Estimates, from a fitted model

Columns: ML-estimated C44 [GPa]; ML-estimated Debye temperature [kelvin]; ML-estimated total thermal conductivity [W/(m K)]; ML-estimated Hill shear modulus [gigapascals]; ML-estimated melting point T_m [kelvin]
FeI3 | 7.6 120 1.1 7.8 619
Fe4 Ga1 La1 | 51 305 9 42.8 1402
Ni0.87Cr0.13 | 140 475 50 91 1620
barium chlorate (Ba(ClO3)2) | 10 234 1.6 11.0 619
Fe0.92Co0.08F3 | 41 375 4.1 30.5 993
Ca1 Si3 | 50 511 18 48.3 1229
SrSc2 [P63/mmc] | 16 242 9 17.0 1222
phosphorus pentachloride (PCl5) | 4.3 160 1.2 4.45 252